compound	space group	method	electron polaron effective mass [m₀]
Ag2 Mg1 O4	I41/a, tetragonal	ML-DFT (r2SCAN)	2.50